Surrogate-model predictions

When the silicon–chlorine complex (Si_{Zr}–Cl_{i}) in m-zirconia is calculated with surrogate HSE06, the complex binding energy for (Si_{Zr}–Cl_{i})[+] formed from Si_{Zr}[0] + Cl_{i}[+] (> 0 is attractive) is 1.05 eV.

We ran ML-predicted HSE06 on the vacancy–lithium complex (V_{As}–Li_{i}) in zinc-blende gallium arsenide and found that its complex binding energy for (V_{As}–Li_{i})[2+] formed from V_{As}[+] + Li_{i}[+] (> 0 is attractive) is 0.24 eV.

We ran ML-estimated HSE06 on the sodium–yttrium complex (NaHf–YHf) in m-hafnium oxide and found that its complex binding energy for Fermi level at the host's own trapped hole's level (> 0 is attractive) is 0.5 eV.

When the phosphorus–vacancy complex (PN–VN) in wurtzite aluminum nitride (#186) is calculated with ML-HSE06, the complex binding energy for (P_{N}–V_{N})[+] formed from P_{N}[0] + V_{N}[+] (> 0 is attractive) is 0.39 eV.